Learned estimates of DFT results for real and hypothetical materials.

Ga3YTe4 [P6_3mc, #186], at a temperature of 300 K | ML-r²SCAN+rVV10 | thermal-conductivity-weighted median phonon group velocity: 1.6 km/s
BiTmTe3 [R3m, #160], at a temperature of 300 K | ML-r²SCAN+rVV10 | thermal-conductivity-weighted median phonon group velocity: 1.3 km/s
MnAl2UO8 [Cmmm], at 300 K | ML-r²SCAN+U | thermal-conductivity-weighted median phonon group velocity: 3.8 km/s
BaSeF [C2/m, #12], at a temperature of 300 K | ML-r2SCAN | thermal-conductivity-weighted median phonon group velocity: 1.9 km/s
GeSi2Se6 [Ibam], at 300 K | ML-r²SCAN+rVV10 | thermal-conductivity-weighted median phonon group velocity: 1.7 km/s
NiBi2SiO6 [R3, #146], at a temperature of 300 K | ML-r²SCAN+U | thermal-conductivity-weighted median phonon group velocity: 2.6 km/s
HfMnCl6 [P-31c, #163], at a temperature of 300 K | ML-r²SCAN+U | thermal-conductivity-weighted median phonon group velocity: 1.7 km/s
Hf3SrO4F6 [Fm-3m, #225], at a temperature of 300 K | ML-r2SCAN | thermal-conductivity-weighted median phonon group velocity: 2.7 km/s
Sb2SiTe4 [R-3m, #166], at a temperature of 300 K | ML-r²SCAN+rVV10 | thermal-conductivity-weighted median phonon group velocity: 1.5 km/s
PaMnCu2O6 [P1, #1], at a temperature of 300 K | ML-r²SCAN+U | thermal-conductivity-weighted median phonon group velocity: 2.6 km/s
Sr2MgN2 [Ibam], at 300 K | ML-r²SCAN+rVV10 | thermal-conductivity-weighted median phonon group velocity: 2.9 km/s
CdZnMg6Ge2As8 [Cm, #8], at a temperature of 300 K | ML-r2SCAN | thermal-conductivity-weighted median phonon group velocity: 2.3 km/s
germanium(IV) sulfide [P-3m1, #164], at a temperature of 300 K | ML-r²SCAN+rVV10 | thermal-conductivity-weighted median phonon group velocity: 3.7 km/s
CrVF6 [C2/c, #15], at a temperature of 300 K | ML-r²SCAN+U | thermal-conductivity-weighted median phonon group velocity: 3.5 km/s
Dy9S6Br5F10 [C2/c, #15], at a temperature of 300 K | ML-r2SCAN | thermal-conductivity-weighted median phonon group velocity: 2.0 km/s
SbIn2Se4 [P4/nnc, #126], at a temperature of 300 K | ML-r²SCAN+rVV10 | thermal-conductivity-weighted median phonon group velocity: 1.5 km/s
Y2CaTe4 [Pnma, #62], at a temperature of 300 K | ML-r²SCAN+rVV10 | thermal-conductivity-weighted median phonon group velocity: 1.7 km/s
Cd3Te4Br2 [C2/c, #15], at a temperature of 300 K | ML-r²SCAN+rVV10 | thermal-conductivity-weighted median phonon group velocity: 1.2 km/s
Al2ZnSiN4 [Imma, #74], at a temperature of 300 K | ML-r2SCAN | thermal-conductivity-weighted median phonon group velocity: 5.8 km/s
strontium orthotellurate [P2_1/c, #14], at a temperature of 300 K | ML-r2SCAN | thermal-conductivity-weighted median phonon group velocity: 2.8 km/s
AuSc3O6 [P-1], at 300 K | ML-r2SCAN | thermal-conductivity-weighted median phonon group velocity: 3.5 km/s
Re3Na2S6 [C2/c, #15], at a temperature of 300 K | ML-r2SCAN | thermal-conductivity-weighted median phonon group velocity: 2.0 km/s
P4ON6 [Pnnm, #58], at a temperature of 300 K | ML-r2SCAN | thermal-conductivity-weighted median phonon group velocity: 4.8 km/s
Fr5CuSb2 [R-3m], at 300 K | ML-r2SCAN | thermal-conductivity-weighted median phonon group velocity: 1.08 km/s